Formula & Space group & Theory & R at λ = 650 nm [%] \\
\hline
ScBe9Al3 & I4/mcm & ML-r²SCAN & 59 \\